Machine-learning estimates, not calculations

surrogate r²SCAN+rVV10 run on Fm-3m HoAs(100) on F-43m ZnSe(100) (remark: this method failed a lab check: work of separation) finished: work of separation = 1.03 J/m^2